Values estimated by a neural network

At the ML-DFT (r2SCAN) level, glassy Hf₀.₆₄Ba₀.₂₇Ge₀.₀₉O₁.₇₃ (remark: a learned potential made the glass) shows a dielectric constant κ (static) of 15.5.